ML-r2SCAN meta-GGA predicts that Ta<sub>2</sub>Mo<sub>3</sub>B<sub>2</sub> (space group Cmmm) has an unscreened plasma frequency of 4.7 eV.
ML-r2SCAN meta-GGA gives Zr2Ni4ZnIn (space group R-3m) an unscreened plasma frequency of 3.9 eV.
ML-r2SCAN meta-GGA gives La<sub>6</sub>CuSn<sub>5</sub>Ir<sub>3</sub>Ru (space group C2/c) an unscreened plasma frequency of 1.9 eV.
ML-r²SCAN, from the Fermi surface gives Na3Sc2Si7Ru3W3 (space group P3m1) a ⟨ω<sub>p</sub>⟩ of 2.7 eV.